Machine-learning estimates, not calculations

ML-predicted r2SCAN+rVV10 run on C2/m CuAl(11-2) on P6/mmm TaB2(10-11) finished: work of separation = 2.6 J m-2
ML-predicted r2SCAN+rVV10 run on P-3m1 Sm2O2Se (01-11)/P63mc BeO (11-20) finished: work of separation = 0.8 J m-2
ML-predicted r2SCAN+rVV10 run on Pm-3n Cr3Si (110)/F-43m GaAs (110) (remark: this method failed a lab check: work of separation) finished: work of separation = 3.3 J m-2
ML-predicted r2SCAN+rVV10 run on Pm-3m MgPd (111)/P63/mmc WSe2 (0001) (remark: this method failed a lab check: work of separation) finished: work of separation = 0.9 J m-2
ML-predicted r2SCAN+rVV10 run on P63/mcm Y5Ge3 (0001)/Fd-3m C (111) (remark: this method failed a lab check: work of separation) finished: work of separation = 4 J m-2
ML-predicted r2SCAN+rVV10 run on C2/m Nb6C5(11-1) on P-31m Ta2N(10-10) finished: work of separation = 4.3 J m-2
ML-predicted r2SCAN+rVV10 run on I4/mcm Ta2Ni (211)/P-4m2 InGaAs2 (112) [zincblende (110)] (remark: this method failed a lab check: work of separation) finished: work of separation = 2.7 J m-2
ML-predicted r2SCAN+rVV10 run on P42/mnm TaO2 (100)/P63/mmc Zr2InN (0001) finished: work of separation = 2.9 J m-2
ML-predicted r2SCAN+rVV10 run on Pm-3m FeNi3(100) on Fd-3m MgAl2O4(100) (remark: this method failed a lab check: work of separation) finished: work of separation = 2 J m-2
ML-predicted r2SCAN+rVV10 run on P4bm Ba2TiSi2O8 (110)/Pnnm CaBr2 (110) finished: work of separation = 0.9 J m-2
ML-predicted r2SCAN+rVV10 run on R-3m Ba2NF(10-14) on P4/nmm LaSF(001) finished: work of separation = 0.7 J m-2
ML-predicted r2SCAN+rVV10 run on Cmcm ZrSi2(001) on Cmc21 Al4CO4(010) (remark: this method failed a lab check: work of separation) finished: work of separation = 1 J m-2
ML-predicted r2SCAN+rVV10 run on C2/c Cu6Sn5 (100)/P63/mmc Ru (0001) finished: work of separation = 3.1 J m-2
ML-predicted r2SCAN+rVV10 run on Fm-3m TaC(100) on Cmcm ZrSi(010) finished: work of separation = 1.8 J m-2
ML-predicted r2SCAN+rVV10 run on Pm-3m NbRh3 (111)/P6/mmm YGa2 (0001) finished: work of separation = 3.6 J m-2
ML-predicted r2SCAN+rVV10 run on P4/mmm NbIr (110)/Pnma ZrPtGe (001) finished: work of separation = 4.2 J m-2